Surrogate-model predictions

1. cubic BaMoO$_3$(111)/cubic ScPt$_3$(111): surrogate r2SCAN+rVV10 work of separation 4.1 J/m²